LuYGaSbO₇ (P4₁22), single Ga ↔ Sb site swap, charge: 0 | ML-r2SCAN meta-GGA | formation energy of a close antisite pair: 0.96 eV
La₁₂Zn₃Bi₁₄ (I4̄3d) | ML-r2SCAN meta-GGA | formation enthalpy: -1.05 eV atom⁻¹
BaSrCaBr₆ (P3̄1c) | ML-r2SCAN+rVV10 | effective mass of electrons: 0.45 m_0
Ca₂BiTaO₆ (C2/m) | ML-r2SCAN meta-GGA | low-frequency dielectric constant: 59.7